# Approximate values from a learned model for known or invented materials (not first-principles results)

ML-r2SCAN meta-GGA run on RbSbB2O6 (space group I-4m2) (remark: without LO-TO splitting) finished: highest zone-center phonon frequency = 1357 cm-1
ML-PBE0 run on YTlO3 (space group Pnma) (remark: without LO-TO splitting) finished: highest zone-center phonon frequency = 586 cm-1
ML-r2SCAN meta-GGA run on trigonal Ni3MnTe4 (space group P-3m1) (remark: without LO-TO splitting) finished: highest zone-center phonon frequency = 214 cm-1
ML-r²SCAN+rVV10 run on monoclinic LuPS4 (lutetium thiophosphate) (space group P2_1/c) (remark: without LO-TO splitting) finished: highest zone-center phonon frequency = 621 cm-1
ML-r2SCAN meta-GGA run on monoclinic Sc2V2C3 (space group C2/m) (remark: without LO-TO splitting) finished: highest zone-center phonon frequency = 735 cm-1
ML-r2SCAN meta-GGA run on LaYN2 (space group Fm-3m) (remark: without LO-TO splitting) finished: highest zone-center phonon frequency = 324 cm-1
ML-r2SCAN meta-GGA run on Zr2SbON3 (space group P21/c) (remark: without LO-TO splitting) finished: highest zone-center phonon frequency = 751 cm-1
ML-r²SCAN+rVV10 run on orthorhombic InN2F5 (space group Immm) (remark: without LO-TO splitting) finished: highest zone-center phonon frequency = 2543 cm-1
ML-r2SCAN meta-GGA run on orthorhombic RbNi2F5 (space group Cmcm) (remark: without LO-TO splitting) finished: highest zone-center phonon frequency = 518 cm-1
ML-r²SCAN+rVV10 run on trigonal K5EuAuBr6 (space group P-3m1) (remark: without LO-TO splitting) finished: highest zone-center phonon frequency = 159 cm-1
ML-r²SCAN+rVV10 run on tetragonal MgGa2Se4 (magnesium gallium selenide) (space group I-42m) (remark: without LO-TO splitting) finished: highest zone-center phonon frequency = 318 cm-1
ML-r2SCAN meta-GGA run on cubic PdBiSb (space group F-43m) (remark: without LO-TO splitting) finished: highest zone-center phonon frequency = 145 cm-1
ML-r²SCAN+rVV10 run on orthorhombic Cs2LiVSe4 (space group Fddd) (remark: without LO-TO splitting) finished: highest zone-center phonon frequency = 432 cm-1
ML-r²SCAN+rVV10 run on monoclinic Ba6Bi2PS (space group P2_1/c) (remark: without LO-TO splitting) finished: highest zone-center phonon frequency = 256 cm-1
ML-r2SCAN meta-GGA run on MgIn4HfN6 (space group Cm) (remark: without LO-TO splitting) finished: highest zone-center phonon frequency = 670 cm-1
ML-r²SCAN+rVV10 run on rhombohedral Na6Ba2SrTe6 (space group R-3) (remark: without LO-TO splitting) finished: highest zone-center phonon frequency = 180 cm-1
ML-r2SCAN meta-GGA run on LiAs2H5C4O9 (space group P21/c) (remark: without LO-TO splitting) finished: highest zone-center phonon frequency = 3593 cm-1
ML-r²SCAN+rVV10 run on monoclinic C20H14F2 (space group P2_1/c) (remark: without LO-TO splitting) finished: highest zone-center phonon frequency = 3236 cm-1
ML-r2SCAN meta-GGA run on triclinic Na8Li4Sc3F21 (space group P-1) (remark: without LO-TO splitting) finished: highest zone-center phonon frequency = 576 cm-1
ML-r²SCANh run on triclinic Ca16Ge15SiO48 (space group P-1) (remark: without LO-TO splitting) finished: highest zone-center phonon frequency = 836 cm-1
ML-HSEsol run on MgZnTe2 (space group R3m) (remark: without LO-TO splitting) finished: highest zone-center phonon frequency = 278 cm-1
ML-r2SCAN meta-GGA run on tetragonal BaClF (barium chloride fluoride) (space group P4/nmm) (remark: without LO-TO splitting) finished: highest zone-center phonon frequency = 274 cm-1
ML-r2SCAN meta-GGA run on monoclinic NaAlTeS (space group Cc) (remark: without LO-TO splitting) finished: highest zone-center phonon frequency = 440 cm-1
ML-r2SCAN meta-GGA run on orthorhombic Mn2CoGa (space group Imm2) (remark: without LO-TO splitting) finished: highest zone-center phonon frequency = 265 cm-1